Values estimated by a neural network for possibly hypothetical materials:

Task: estimate the ML-r2SCAN meta-GGA result for the (21-30) Ti3Ge surface (P6_3/mmc, #194).
Answer: surface energy γ 1.9 J m-2

Q: What does ML-r2SCAN meta-GGA give for the (101) Zr2Nb3Ge4 surface (Pnma, #62)?
A: The surface energy γ is 1.8 J m-2.

Task: estimate the ML-r2SCAN meta-GGA result for the (10-1) Ni2Rh3 surface (P2_1/m, #11).
Answer: surface energy γ 2.3 J m-2

Q: What does ML-r2SCAN+rVV10 give for the (110) surface of AlCdAg3S4 (Cc)?
A: The surface energy γ is 0.5 J m-2.

Task: estimate the ML-r2SCAN meta-GGA result for the (103) surface of CeAu2Al2 (P4/nmm).
Answer: surface energy γ 1.3 J m-2

Q: What does ML-r2SCAN meta-GGA give for the (010) Cu4CdMgGe2O8 surface (P2/c, #13)?
A: The surface energy γ is 0.8 J m-2.

Q: What does ML-r2SCAN meta-GGA give for the (121) surface of Ba2InTaO6 (I4/m)?
A: The surface energy γ is 1.3 J m-2.

Q: What does ML-r2SCAN meta-GGA give for the (105) FeZn8 surface (I4/mmm, #139)?
A: The surface energy γ is 0.9 J m-2.